Neural-network predictions for real and hypothetical materials (not simulated directly).

Calculations on CsNa₂Cl₃·2H₂O in C2/c with ML-r2SCAN meta-GGA yield an electron effective mass of 0.4 mₑ.
With ML-r2SCAN+rVV10, we obtain for SnZnSe₃ in P1 an effective mass (holes) of 0.7 mₑ.